One useful number: Cr2S4O11 has an ML-estimated formation enthalpy per atom of -1.6 eV/atom. V0.72Ta0.28 is described by an ML-estimated formation enthalpy of -0.06 eV/at.. The ML-estimated forbidden gap of Hf1 O6 Sn1 Sr2 (space group Fm-3m, no. 225) is of order 4.46 eV. The room-temperature ML-estimated fundamental band gap of K0.3Rb1.7Te is 2.2 electron volts.